Surrogate-model predictions

cubic SiC (space group F-43m, cubic), Fe_i diffusion, 3C, 1+ charge state by surrogate r2SCAN -> migration barrier 2.14 eV
orthorhombic Si2N2O (space group Cmc2_1, orthorhombic), F–Fe complex (F_i–Fe_Si) by surrogate HSE06 -> association energy ((Fe_Si–F_i)^2- formed from Fe_Si^- + F_i^-, positive if bound) -0.32 eV
cubic Sc2O3 (space group Ia-3), Be on Sc's site next to interstitial Be by estimated HSE06 -> association energy (n-type limit, E_F = E_c, positive if bound) 1.12 eV
2H-WS2 (space group P6_3/mmc, hexagonal), Ti–Al complex (Ti_W–Al_W) by ML-HSE06 -> association energy (E_F = E_v + E_g/2, positive if bound) -0.53 eV
theta-Al2O3 (space group C2/m), As on Al's site next to F on O's site by estimated HSE06 -> association energy ((As_Al–F_O)^+ formed from As_Al^0 + F_O^+, positive if bound) 0.75 eV
La2O3 (space group P-3m1), S migration by the vacancy mechanism, hexagonal, on O's site, paired with a vacancy of O, charge -2 by estimated HSE06 -> migration barrier 3.13 eV
quartz (SiO2) (space group P3_221, trigonal), Cr–Mg complex (Cr_i–Mg_Si) by estimated HSE06 -> association energy ((Mg_Si–Cr_i)^- formed from Mg_Si^2- + Cr_i^+, positive if bound) 3.06 eV
m-HfO2, Ti–Be complex (Ti_Hf–Be_Hf) by ML-HSE06 (remark: shallow levels aren't counted) -> (+/0) donor level above the valence band 0.66 eV
HfSiO4 (space group I41/amd), Mg on Hf's site next to Sn on Hf's site by surrogate HSE06 -> association energy (neutral pair from neutral constituents, positive if bound) 0.12 eV
monoclinic ordered Hf0.5Zr0.5O2 (space group Pc, monoclinic), O–P complex (O_i–P_Hf), chemically ordered alloy by surrogate HSE06 (remark: shallow levels aren't counted) -> (−/3−) transition level above the valence band 4.51 eV
tetragonal GeO2 (space group P4_2/mnm, tetragonal), diffusion of the C_O-Va_O complex, rutile, 2+ charge state by ML-estimated r2SCAN -> migration barrier 2.58 eV
bixbyite In2O3, Sb–In complex (Sb_In–In_O) by ML-predicted HSE06 -> association energy (neutral pair from neutral constituents, positive if bound) 2.1 eV
hexagonal MoS2 (space group P6_3/mmc, hexagonal), Ga_i diffusion, bulk 2H, 3+ charge state by ML-predicted r2SCAN -> migration barrier 1.14 eV
monoclinic ZrO2 (space group P21/c), W on Zr's site next to interstitial Co by ML-HSE06 (remark: shallow levels aren't counted) -> (4+/3+) transition level above the valence band 2.14 eV
zinc-blende GaAs (space group F-43m, cubic), Be–F complex (Be_i–F_As) by ML-predicted HSE06 (remark: shallow levels aren't counted) -> (2+/0) transition level above the valence band 0.56 eV
cubic MgO (space group Fm-3m, cubic), Ti–Sn complex (Ti_Mg–Sn_Mg) by ML-predicted HSE06 (remark: shallow levels aren't counted) -> (3+/2+) triple donor level above the valence band 3.91 eV
wurtzite GaN, Ta–Re complex (Ta_Ga–Re_Ga) by surrogate HSE06 -> association energy ((Re_Ga–Ta_Ga)^2+ formed from Re_Ga^+ + Ta_Ga^+, positive if bound) 0.41 eV
InGaZnO4 (space group P2/m), Ti on Ga's site next to Zr on In's site, an ordered alloy by ML-predicted HSE06 -> association energy ((Ti_Ga–Zr_In)^2+ formed from Ti_Ga^+ + Zr_In^+, positive if bound) -0.14 eV
cubic Y2O3 (space group Ia-3), interstitial Cu next to interstitial F by estimated HSE06 (remark: shallow levels aren't counted) -> (0/2−) transition level above the valence band 5.09 eV
tetragonal SnO2 (space group P4_2/mnm, tetragonal), C_i diffusion, rutile, 2- charge state by ML-predicted r2SCAN -> migration barrier 1.54 eV
zinc-blende ZnS (space group F-43m, cubic), Mg–I complex (Mg_Zn–I_S) by ML-estimated HSE06 -> association energy (p-type limit, E_F = E_v, positive if bound) 0.12 eV
diamond cubic Si (space group Fd-3m, cubic), Ni–Pd complex (Ni_i–Pd_Si) by estimated HSE06 (remark: shallow levels aren't counted) -> (+/0) donor level above the valence band 0.27 eV
rutile TiO2 (space group P4_2/mnm, tetragonal), Te–Ta complex (Te_O–Ta_Ti) by estimated HSE06 -> association energy ((Ta_Ti–Te_O)^7+ formed from Ta_Ti^+ + Te_O^6+, positive if bound) -0.18 eV
GaSb (space group F-43m), Mn migration by the vacancy mechanism, zinc-blende, on Ga's site, paired with a vacancy of Ga, charge -2 by surrogate r2SCAN -> migration barrier 1.62 eV